Learned estimates of DFT results

Calculations on amorphous Ti–B–Al–O–N (30.9 at.% Ti, 6.6 at.% B, 3.7 at.% Al, 21.7 at.% O and 37 at.% N) with ML-r2SCAN meta-GGA (remark: a learned potential made the glass) yield a static dielectric constant ε0 of 28. With ML-r2SCAN meta-GGA, we obtain for amorphous Si65Al35 oxynitride with 50% N (remark: a learned potential made the glass) a static dielectric constant ε0 of 8. With ML-r2SCAN meta-GGA, we obtain for amorphous Hf–Ta–O–N (24.5 at.% Hf, 12 at.% Ta, 32.4 at.% O and 31.1 at.% N) (remark: a learned potential made the glass) a static dielectric constant ε0 of 25. Calculations on amorphous Al71N18Ba11 oxynitride with 34% N with ML-r2SCAN meta-GGA (remark: a learned potential made the glass) yield a static dielectric constant ε0 of 11. Calculations on amorphous Al53Si34Lu13 oxide with ML-r2SCAN meta-GGA (remark: a learned potential made the glass) yield a static dielectric constant ε0 of 7.4. With ML-r2SCAN meta-GGA, we obtain for amorphous Si–Y–Al–O–N (30.2 at.% Si, 6.6 at.% Y, 1.9 at.% Al, 37.4 at.% O and 23.9 at.% N) (remark: a learned potential made the glass) a static dielectric constant ε0 of 8. Calculations on amorphous La–Ca–Zr–O–N (28.9 at.% La, 16.7 at.% Ca, 5.1 at.% Zr, 7.4 at.% O and 41.9 at.% N) with ML-r2SCAN meta-GGA (remark: a learned potential made the glass) yield a static dielectric constant ε0 of 24. Calculations on amorphous SiSeS (atomic ratio Si:Se:S = 51:39:10) with ML-r2SCAN meta-GGA (remark: a learned potential made the glass) yield a static dielectric constant ε0 of 8. Calculations on amorphous TaInSe (atomic ratio Ta:In:Se = 40:31:29) with ML-r2SCAN meta-GGA (remark: a learned potential made the glass) yield a static dielectric constant ε0 of 22. With ML-r2SCAN meta-GGA, we obtain for amorphous Ta0.56Al0.27La0.17O2.06 (remark: a learned potential made the glass) a static dielectric constant ε0 of 16. Calculations on amorphous Si23Sr8.1Y5.9O63 with ML-r2SCAN meta-GGA (remark: a learned potential made the glass) yield a static dielectric constant ε0 of 8. With ML-r2SCAN meta-GGA, we obtain for amorphous Te14.3Ti14.3Pb7.1O64.3 (remark: a learned potential made the glass) a static dielectric constant ε0 of 25. With ML-r2SCAN meta-GGA, we obtain for amorphous Zr17.7Ta9.3Nb4O68.9 (remark: a learned potential made the glass) a static dielectric constant ε0 of 22. With ML-r2SCAN meta-GGA, we obtain for amorphous Ti24.5Ta6.2Al2O67.4 (remark: a learned potential made the glass) a static dielectric constant ε0 of 27. Calculations on amorphous Al27.7B7Mg6.6O58.7 with ML-r2SCAN meta-GGA (remark: a learned potential made the glass) yield a static dielectric constant ε0 of 8. Calculations on amorphous Ga26.6Zn13.5Si2.1O57.7 with ML-r2SCAN meta-GGA (remark: a learned potential made the glass) yield a static dielectric constant ε0 of 11.